{"formula": "La2AgAs4", "sg": "P21/c", "xc": "ML-DFT-r2SCAN", "electron effective mass m* [m0]": 0.51}
{"formula": "bilayer ZnSe", "xc": "ML-r2SCAN+rVV10", "remark": "this method failed a lab check", "separation energy per unit area [J/m2]": 0.321}